Approximate values from a learned model for materials that may not exist (not first-principles results)

Compound	Space group	Functional	Specific surface energy [J/m²]
Ba₄Ca₄Ge₅O₂₄Ti₃(11̄0)	P1, triclinic	ML-DFT-r2SCAN	1.07